These calculated values have been blurred a little, so none is exact

{"formula": "hafnon, HfSiO4", "case": "nearest-neighbor pair of Si replacing a Hf atom and a Si_Hf substitution", "xc": "approximate HSE06", "association energy for Si_Hf(0) + Si_Hf(0) → Si_Hf–Si_Hf(0) [eV]": 0.94}
{"formula": "silicon", "case": "complex of Ga occupying one Si site and interstitial Cr at nearest-neighbour separation", "xc": "approximate HSE06", "energy released by the reaction Ga_Si(-1) + Cr_i(+1) → Ga_Si–Cr_i(0) [eV]": 0.32}
{"formula": "zinc-blende ZnSe", "case": "diffusing Co interstitials, q = +1, unpaired electrons: 2", "xc": "approximate r2SCAN", "hopping barrier for long-range diffusion (in all three dimensions) [eV]": 0.39}
{"formula": "monoclinic ZrO2", "sg": "P21/c", "case": "Mg on Zr's site next to interstitial F", "xc": "approximate HSE06", "remark": "Mg_Zr–F_i can rearrange into a lower defect; F_i can rearrange into a lower defect", "binding energy with the Fermi level at mid-gap [eV]": -0.12}
{"formula": "rutile SnO2", "case": "interstitially diffusing Ni in charge state +2, unpaired electrons: 2", "xc": "approximate r2SCAN", "remark": "By the program's test, r2SCAN's top is a crossing of two electronic states, and not a smooth saddle", "kinetic barrier to long-range diffusion (along [0 0 1]) [eV]": 0.93}
{"formula": "α-quartz SiO2", "case": "Zr on Si's site next to interstitial Na", "xc": "approximate HSE06", "energy gain upon Zr_Si(0) + Na_i(+1) → Zr_Si–Na_i(+1) [eV]": 0.21}
{"formula": "rhombohedral LaAlO3", "case": "N occupying one O site paired with a vacancy left by a missing O atom at nearest-neighbour distance", "xc": "approximate HSE06", "remark": "N_O–v_O(+6) may not be converged", "binding energy (positive if they attract) (N_O(+4) + v_O(+2) → N_O–v_O(+6)) [eV]": -0.57}
{"formula": "Hf0.5Zr0.5O2 in hafnia's polar orthorhombic form, with Hf and Zr in alternate (001) planes", "case": "1NN complex of one Y atom in place of a host Zr atom with Sc occupying one Hf site", "xc": "approximate HSE06", "energy released by the reaction Sc_Hf(0) + Y_Zr(0) → Sc_Hf–Y_Zr(0) [eV]": 0.65}
{"formula": "rock-salt MgO", "case": "O vacancy immediately neighbouring the Ti-on-Mg substitution", "xc": "approximate HSE06", "remark": "Ti_Mg–v_O(+4) may not be converged", "+4/+3 level, VBM-referenced [eV]": 1.14}
{"formula": "zircon-type ZrSiO4", "case": "N in place of one O atom", "xc": "approximate HSE06", "remark": "N_O(+5) can rearrange into a lower defect; N_O(+5) may not be converged; the host may rearrange around N_O(+4); the host may rearrange around N_O(+5)", "ε(+5/+4) − E_V [eV]": 0.73}
{"formula": "diamond-cubic Ge", "sg": "Fd-3m", "case": "Ga on Ge's site next to Si on Ge's site", "xc": "approximate HSE06", "binding energy for Ga_Ge(-1) + Si_Ge(0) → Ga_Ge–Si_Ge(-1) [eV]": -0.02}
{"formula": "monoclinic HfO2", "case": "nearest-neighbour pair of W on the Hf sublattice and one O atom in an interstitial position", "xc": "approximate HSE06", "remark": "W_Hf–O_i(+2) is lower with its parts further apart", "energy gain upon W_Hf(+2) + O_i(0) → W_Hf–O_i(+2) [eV]": -0.12}
{"formula": "β-Ga2O3", "case": "single Ca atom replacing Ga immediately neighbouring an empty O lattice site", "xc": "approximate HSE06", "ε(+3/+2) − E_V [eV]": 0.04}
{"formula": "InGaZnO4", "sg": "P2/m", "case": "empty Zn lattice site in the first coordination shell of Sn at a site normally held by Ga, an ordered alloy", "xc": "approximate HSE06", "remark": "the host may rearrange around v_Zn(0)", "binding energy for all-neutral constituents [eV]": 2.32}
{"formula": "hexagonal La2O3", "case": "Ge at a La site paired with a La vacancy", "xc": "approximate HSE06", "remark": "the host may rearrange around Ge_La–v_La(-4); Ge_La–v_La(-4) may not be converged; some electrons of Ge_La–v_La(-6) may be the host's own; Ge_La–v_La(-6) may not be converged; Ge_La–v_La can rearrange into a lower defect; the host may rearrange around Ge_La–v_La(-6)", "transition level above valence band (-4/-6) [eV]": 4.9}
{"formula": "4H-SiC", "case": "boron at a carbon site paired with chlorine at a carbon site", "xc": "approximate HSE06", "pair binding energy for a Fermi level at mid-gap [eV]": 1.75}
{"formula": "YF3", "sg": "Pnma", "case": "interstitial Au atoms with charge -1, orthorhombic", "xc": "approximate r2SCAN", "long-range migration barrier (in all three dimensions) [eV]": 1.39}
{"formula": "SiGe, ordered as zinc blende (the real alloy is random)", "case": "As on Si's site next to Sn on Ge's site", "xc": "approximate HSE06", "remark": "As_Si–Sn_Ge(+1) can rearrange into a lower defect; Sn_Ge(0) can rearrange into a lower defect", "pair binding energy at total charge +1 [eV]": 0.05}
{"formula": "GaAs", "sg": "F-43m", "case": "W atom at an interstitial site [0], zinc-blende", "xc": "approximate r2SCAN", "remark": "At the highest saddle the closed shell isn't the lowest electronic state; If the spin changes on the way, to 2 unpaired electrons, the barrier in r2SCAN in the smaller cell could be as low as 1.54 eV", "hopping barrier for long-range diffusion (in all three dimensions) [eV]": 1.54}
{"formula": "wurtzite GaN", "case": "nearest-neighbor pair of interstitial F and a P_N substitution", "xc": "approximate HSE06", "remark": "F_i can rearrange into a lower defect", "charge-conserving binding energy for P_N(0) + F_i(-1) → P_N–F_i(-1) [eV]": -0.15}
{"formula": "BN", "sg": "F-43m", "case": "complex of C replacing a B atom and a B vacancy", "xc": "approximate HSE06", "binding energy (attraction positive) for C_B(+1) + v_B(-1) → C_B–v_B(0) [eV]": 0.94}
{"formula": "InGaAs2", "case": "mobile interstitial Cl in charge state +1, ordered zinc-blende", "xc": "approximate r2SCAN", "migration enthalpy (within the (0 0 1) plane) [eV]": 1.53}
{"formula": "2H-MoS2", "sg": "P63/mmc", "case": "C_S-F_S pair", "xc": "approximate HSE06", "neutral complex dissociation energy [eV]": 0.74}
{"formula": "α-Al2O3", "case": "complex of C on the O sublattice and one Si atom in place of a host Al atom at nearest-neighbour separation", "xc": "approximate HSE06", "fixed-charge binding energy (q = +3) [eV]": -0.23}
{"formula": "Pt", "sg": "Fm-3m", "case": "Zr hopping via vacancies, fcc, on Pt's site, paired with a vacancy of Pt", "xc": "approximate r2SCAN", "migration barrier (in all three dimensions) [eV]": 1.03}
{"formula": "alpha-quartz GeO2", "sg": "P3121", "case": "Al on Ge's site next to Y on Ge's site", "xc": "approximate HSE06", "remark": "Al_Ge–Y_Ge can rearrange into a lower defect; Y_Ge can rearrange into a lower defect", "association energy for Al_Ge(-1) + Y_Ge(-1) → Al_Ge–Y_Ge(-2) [eV]": -0.9}
{"formula": "diamond", "case": "sulfur substituting for carbon next to a vacant carbon site", "xc": "approximate HSE06", "defect-pair binding energy for S_C(+1) + v_C(-1) → S_C–v_C(0) [eV]": 9.51}
{"formula": "ZnS", "case": "-1 state of Cl interstitial, zinc-blende", "xc": "approximate r2SCAN", "kinetic barrier to long-range diffusion (in all three dimensions) [eV]": 0.63}
{"formula": "β-Si3N4", "case": "single B atom replacing Si with the Hf_Si substitutional defect as its nearest neighbour", "xc": "approximate HSE06", "transition level above valence band (0/-1) [eV]": 0.54}
{"formula": "wurtzite AlN", "case": "one Hf atom in place of a host Al atom in the first coordination shell of C on the N sublattice", "xc": "approximate HSE06", "charge transition level (+1/0) below the conduction band minimum [eV]": 4.9}
{"formula": "Sc2O3", "sg": "Ia-3", "case": "boron migration by the vacancy mechanism, bixbyite, on Sc's site, paired with a vacancy of Sc, charge -3", "xc": "approximate HSE06", "rate-limiting migration barrier (in all three dimensions) [eV]": 2.54}
{"formula": "tetragonal SrTiO3", "case": "Al at a Ti site next to interstitial H", "xc": "approximate HSE06", "remark": "sensitive to the host's soft mode; the perfect host can distort, which the reference lacks", "binding energy, neutral complex from neutral partners [eV]": 3.72}